- monoclinic Ir<sub>2</sub>P<sub>2</sub>TeSe (P2<sub>1</sub>, monoclinic), (001) surface: ML-r2SCAN+rVV10 E<sub>vac</sub> − E<sub>VBM</sub> 5.28 eV
- tetragonal Zn<sub>2</sub>Si<sub>5</sub>N<sub>8</sub> (P-42m, tetragonal), (103) surface: ML-r2SCAN meta-GGA E<sub>vac</sub> − E<sub>VBM</sub> 5.57 eV
- rhombohedral LiSrB<sub>9</sub>O<sub>15</sub> (R3c, rhombohedral), (01-12) surface: ML-r2SCAN meta-GGA E<sub>vac</sub> − E<sub>VBM</sub> 6.85 eV
- Th2CSeTe (Cccm), (100) surface: ML-r2SCAN+rVV10 E<sub>vac</sub> − E<sub>VBM</sub> 5.45 eV
- tetragonal Ga<sub>2</sub>SiTe (I-42d, tetragonal), (332) surface: ML-r2SCAN meta-GGA E<sub>vac</sub> − E<sub>VBM</sub> 4.93 eV
- hexagonal La(OH)<sub>3</sub> (P6<sub>3</sub>/m, hexagonal), (10-10) surface: ML-r2SCAN+rVV10 E<sub>vac</sub> − E<sub>VBM</sub> 5.87 eV
- monoclinic Ac<sub>2</sub>MgGeO<sub>6</sub> (C2/m, monoclinic), (31-1) surface: ML-r2SCAN meta-GGA E<sub>vac</sub> − E<sub>VBM</sub> 6.12 eV
- alpha-KYW<sub>2</sub>O<sub>8</sub>, (010) surface: ML-r2SCAN meta-GGA E<sub>vac</sub> − E<sub>VBM</sub> 6.17 eV
- HgHfN2 (R-3m), (10-14) surface: ML-r2SCAN meta-GGA E<sub>vac</sub> − E<sub>VBM</sub> 4.92 eV
- Ca4SnSe2S3 (P4/nmm), (001) surface: ML-r2SCAN meta-GGA E<sub>vac</sub> − E<sub>VBM</sub> 4.13 eV
- beta-Fe<sub>2</sub>O<sub>3</sub>, (111) surface: ML-r2SCAN meta-GGA E<sub>vac</sub> − E<sub>VBM</sub> 5.94 eV
- monoclinic Cs<sub>4</sub>Hg<sub>3</sub>ZnIn<sub>2</sub>Al<sub>2</sub>O<sub>12</sub> (C2/c, monoclinic), (001) surface: ML-r2SCAN meta-GGA E<sub>vac</sub> − E<sub>VBM</sub> 3.68 eV
- orthorhombic Ca<sub>3</sub>BeO<sub>4</sub> (Pbcm, orthorhombic), (100) surface: ML-r2SCAN+rVV10 E<sub>vac</sub> − E<sub>VBM</sub> 4.53 eV
- trigonal FrRbSeO<sub>3</sub> (P-3m1, trigonal), (0001) surface: ML-r2SCAN meta-GGA E<sub>vac</sub> − E<sub>VBM</sub> 4.13 eV
- trigonal RbKThBr<sub>6</sub> (P-31c, trigonal), (0001) surface: ML-r2SCAN+rVV10 E<sub>vac</sub> − E<sub>VBM</sub> 6.80 eV
- hexagonal ScSi<sub>3</sub>Te<sub>6</sub> (P6<sub>3</sub>22, hexagonal), (0001) surface: ML-r2SCAN meta-GGA E<sub>vac</sub> − E<sub>VBM</sub> 5.46 eV
- rhombohedral SrBi<sub>2</sub>Al<sub>2</sub>O<sub>7</sub> (R32, rhombohedral), (0001) surface: ML-r2SCAN+rVV10 E<sub>vac</sub> − E<sub>VBM</sub> 4.88 eV
- TeO2 (P21/m), (100) surface: ML-r2SCAN meta-GGA E<sub>vac</sub> − E<sub>VBM</sub> 6.18 eV
- Ba3ZrSi2O9 (P21/c), (011) surface: ML-r2SCAN meta-GGA E<sub>vac</sub> − E<sub>VBM</sub> 4.68 eV
- orthorhombic HfSiO<sub>4</sub> (Cmmm, orthorhombic), (010) surface: ML-r2SCAN meta-GGA E<sub>vac</sub> − E<sub>VBM</sub> 7.47 eV
- cubic As<sub>2</sub>Te<sub>3</sub> (Ia-3, cubic), (110) surface: ML-r2SCAN meta-GGA E<sub>vac</sub> − E<sub>VBM</sub> 5.03 eV
- triclinic MgNiAsPO<sub>7</sub> (P-1, triclinic), (11-1) surface: ML-r2SCAN+U E<sub>vac</sub> − E<sub>VBM</sub> 7.57 eV
- monoclinic CsW<sub>2</sub>O<sub>6</sub>F (C2, monoclinic), (001) surface: ML-r2SCAN+rVV10 E<sub>vac</sub> − E<sub>VBM</sub> 6.91 eV
- orthorhombic SbRbO<sub>3</sub> (Pna2<sub>1</sub>, orthorhombic), (110) surface: ML-r2SCAN meta-GGA E<sub>vac</sub> − E<sub>VBM</sub> 4.55 eV
- orthorhombic MgO<sub>3</sub> (Aea2, orthorhombic), (100) surface: ML-r2SCAN+rVV10 E<sub>vac</sub> − E<sub>VBM</sub> 5.61 eV
- La2HfP18Ru3N18 (Fm-3m), (100) surface: ML-r2SCAN meta-GGA E<sub>vac</sub> − E<sub>VBM</sub> 4.92 eV
- GeB2O3F2 (P31m), (10-10) surface: ML-r2SCAN+rVV10 E<sub>vac</sub> − E<sub>VBM</sub> 7.06 eV
- Ca2ZrSnN4 (R-3m), (11-20) surface: ML-r2SCAN meta-GGA E<sub>vac</sub> − E<sub>VBM</sub> 3.64 eV
- rhombohedral ZnMnSe<sub>2</sub> (R3m, rhombohedral), (11-20) surface: ML-r2SCAN meta-GGA E<sub>vac</sub> − E<sub>VBM</sub> 5.89 eV
- monoclinic Rb<sub>2</sub>P<sub>3</sub>O<sub>8</sub> (C2, monoclinic), (010) surface: ML-r2SCAN meta-GGA E<sub>vac</sub> − E<sub>VBM</sub> 6.62 eV
- monoclinic Lu<sub>2</sub>IrTa<sub>3</sub>O<sub>12</sub> (P2<sub>1</sub>, monoclinic), (001) surface: ML-r2SCAN meta-GGA E<sub>vac</sub> − E<sub>VBM</sub> 5.53 eV
- Zn2ScAlO5 (P63/mmc), (10-10) surface: ML-r2SCAN meta-GGA E<sub>vac</sub> − E<sub>VBM</sub> 5.92 eV